Predictions of a model fitted to DFT for materials that may not exist (not calculations)

Formula, Space group, Functional, Remark, "Relative change in magnetic moment per unit volumetric strain, (dM/M)/(dV/V)"
As1 Fe1 Mn1 O6, P4_2nm, ML-r²SCAN+U, -, 0.3
Co1 Ni1 Rh6, P4/mmm, ML-r²SCAN, -, 0.9
NbV2Sn, P4/mmm, ML-r²SCAN, -, 2.7
RbKCeCl6, P-31c, ML-r²SCAN+rVV10, -, 0.0
Mg1 Mn6 O12 Si1, I4_1/acd, ML-r²SCAN+U, -, 0.2
Sc4VO, C2/c, ML-r²SCAN, -, 1.1
Al2 Eu3, C2/c, ML-r²SCAN, -, 0.1
Ni2Fe3Ga, R-3m, ML-r²SCAN, -, 0.7
O21 Ru6 Sr7, R3, ML-r²SCAN, -, 0.3
Al1 Fe1 Zn1, P-62m, ML-r²SCAN, -, 1.1
YbMn4In8, I4/mmm, ML-r²SCAN, -, 0.6
ZnMnTeO6, P312, ML-r²SCAN+U, -, 0.3
Ra3VO6, P4/mnc, ML-r²SCAN, -, 0.2
Al2 Ir2 Mn1 Ti1 V2, C2, ML-r²SCAN, -, 2.2
Cu2 Ho1 La3 O8, P4mm, ML-r²SCAN, 4f moments left out, 0.2
Co1 P1 Pd1, P4_2/mnm, ML-r²SCAN, -, 7.5
Ca3Zn2Fe(CO3)6, P-1, ML-r²SCAN+U, -, 0.0
S9 V2, C2/c, ML-r²SCAN+rVV10, -, 0.6
Ir1 Pt2 Zn5, I4/mmm, ML-r²SCAN, -, 2.5
Cu1 Mn2 Zr3, P4/mmm, ML-r²SCAN, -, 0.9
Cr1 Ir1 La1 O6, P-31c, ML-r²SCAN+U, -, 0.5
Cl17 Os4 Rh10, P-1, ML-r²SCAN+rVV10, -, 1.0
Mn2Co2RhPtAl2, P-4m2, ML-r²SCAN, -, 0.5
Hf3Co3Ge2B, P4mm, ML-r²SCAN, -, 2.3
Fe4 Pt1 Sr3, I4/mmm, ML-r²SCAN, -, 0.4
BaY2CoS5, I4/mcm, ML-r²SCAN, -, 0.1
Ge2 P1 Ru6, P-62m, ML-r²SCAN, -, 4.9
Ti4Cu3Pt2, C2/m, ML-r²SCAN, -, 1.5
V3Ni20Si6, Fm-3m, ML-r²SCAN, -, 2.4
Bi2 Mn1 S4, Pnma, ML-r²SCAN, -, 0.1
Nb4Mn3, P6/mmm, ML-r²SCAN, -, 2.3
GdAg3B, Pm-3m, ML-r²SCAN, -, 0.0